Estimated by a model fitted to DFT

Compound & Functional & Remark & Work of separation [J/m²] \\
\hline
C2/m Sr₂Ru₃O₁₀(100)/Cmcm BaPdS₂(110) junction & ML-r²SCAN+rVV10 & this method failed a lab check: work of separation & 1.25 \\
I4/mcm Mo₂B(101)/P4̄m2 HgCdTe₂(100) [zincblende (110)] junction & ML-r²SCAN+rVV10 & this method failed a lab check: work of separation & 2.02 \\
Fm3̄m YB₁₂(111)/Cmcm TlI(010) junction & ML-r²SCAN+rVV10 & this method failed a lab check: work of separation & 0.5 \\
Cu(001)/Co-terminated CoSi(111) (FeSi structure) interface & ML-r²SCAN+rVV10 & this method has passed no lab check, and failed one on pairs that react & 3.03 \\
Fm-3m Na2Se(111) on P3221 SiO2(10-10) & ML-r²SCAN+rVV10 & - & 1.23 \\
P2/c ZnWO₄(110)/Pnma SrZnO₂(001) junction & ML-r²SCAN+rVV10 & - & 2.07 \\
P3̄m1 PtSe₂(0001)/Pm3̄m MgPd(111) junction & ML-r²SCAN+rVV10 & - & 1.31 \\
C2/m Y₂Si₂O₇(010)/R3̄m Al₄C₃(0001) junction & ML-r²SCAN+rVV10 & - & 1.15 \\